# Learned estimates of DFT results for known or invented materials (not calculations)

With an ML model of a dielectric-dependent hybrid+SOC, we obtain for the Ba$_{0.5}$Sr$_{0.5}$Sn$_{0.25}$Ti$_{0.75}$O$_3$/BaSn$_{0.5}$Zr$_{0.5}$O$_3$ interface, pseudomorphic on PbHf$_{0.75}$Ti$_{0.25}$O$_3$(001) (remark: this method failed a lab check) an electron barrier from Ba$_{0.5}$Sr$_{0.5}$Sn$_{0.25}$Ti$_{0.75}$O$_3$ into BaZr$_{0.5}$Sn$_{0.5}$O$_3$ of 2.6 eV. Calculations on β-Al0.75In0.5Ga0.75O3/β-Al1.25Ga0.75O3 on β-AlIn0.25Ga0.75O3(010) with an ML model of a dielectric-dependent hybrid+SOC (remark: this method failed a lab check) yield an electron barrier from β-Al$_{0.75}$In$_{0.5}$Ga$_{0.75}$O$_3$ into β-Al$_{1.25}$Ga$_{0.75}$O$_3$ of 1.4 eV. With an ML model of a dielectric-dependent hybrid+SOC, we obtain for the β-Ga$_{1.25}$Al$_{0.75}$O$_3$/β-AlGa$_{0.5}$In$_{0.5}$O$_3$ interface, pseudomorphic on β-Ga$_2$O$_3$(010) (remark: this method failed a lab check) an electron barrier from β-Al$_{0.75}$Ga$_{1.25}$O$_3$ into β-AlIn$_{0.5}$Ga$_{0.5}$O$_3$ of -0.7 eV. With an ML model of a dielectric-dependent hybrid+SOC, we obtain for the PbTi$_{0.25}$Zr$_{0.75}$O$_3$/Ag$_{0.5}$K$_{0.5}$NbO$_3$ interface, pseudomorphic on BiLu$_{0.75}$Al$_{0.25}$O$_3$(001) (remark: this method failed a lab check) an electron barrier from PbZr$_{0.75}$Ti$_{0.25}$O$_3$ into K$_{0.5}$Ag$_{0.5}$NbO$_3$ of -1.1 eV. Calculations on LaAl0.75Sc0.25O3/La0.5Y0.5Al0.5Sc0.5O3 on K0.5Ag0.5NbO3(001) with an ML model of a dielectric-dependent hybrid+SOC (remark: this method failed a lab check) yield an electron barrier from LaAl$_{0.75}$Sc$_{0.25}$O$_3$ into La$_{0.5}$Y$_{0.5}$Al$_{0.5}$Sc$_{0.5}$O$_3$ of 0.5 eV. With an ML model of a dielectric-dependent hybrid+SOC, we obtain for LaYO3/CaSnO3 on KTa0.25Nb0.75O3(001) (remark: this method failed a lab check) an electron barrier from LaYO$_3$ into CaSnO$_3$ of -2.9 eV. Calculations on K0.5Ag0.5TaO3/Ba0.5Sr0.5GeO3 on SrTiO3(001) with an ML model of a dielectric-dependent hybrid+SOC (remark: this method failed a lab check) yield an electron barrier from K$_{0.5}$Ag$_{0.5}$TaO$_3$ into Ba$_{0.5}$Sr$_{0.5}$GeO$_3$ of -1.9 eV. Calculations on the barium stannate/silver tantalate interface, pseudomorphic on SrTiO$_3$(001) with an ML model of a dielectric-dependent hybrid+SOC (remark: this method failed a lab check) yield an electron barrier from BaSnO$_3$ into AgTaO$_3$ of 0.6 eV. Calculations on the barium zirconate/barium zirconate interface, pseudomorphic on LaLuO$_3$(001) with an ML model of a dielectric-dependent hybrid+SOC (remark: this method failed a lab check) yield an electron barrier from the first layer into the second layer of 0.0 eV. With an ML model of a dielectric-dependent hybrid+SOC, we obtain for the LaGa$_{0.75}$Al$_{0.25}$O$_3$/barium stannate interface, pseudomorphic on La$_{0.5}$Y$_{0.5}$AlO$_3$(001) (remark: this method failed a lab check) an electron barrier from LaAl$_{0.25}$Ga$_{0.75}$O$_3$ into BaSnO$_3$ of -2.6 eV. With an ML model of a dielectric-dependent hybrid+SOC, we obtain for β-AlGaO3/β-Al1.5In0.5O3 on β-Ga2O3(010) (remark: this method failed a lab check) an electron barrier from β-AlGaO$_3$ into β-Al$_{1.5}$In$_{0.5}$O$_3$ of -0.3 eV. Calculations on the CaGe$_{0.5}$Zr$_{0.5}$O$_3$/lead metastannate interface, pseudomorphic on KTaO$_3$(001) with an ML model of a dielectric-dependent hybrid+SOC (remark: this method failed a lab check) yield an electron barrier from CaZr$_{0.5}$Ge$_{0.5}$O$_3$ into PbSnO$_3$ of -2.2 eV.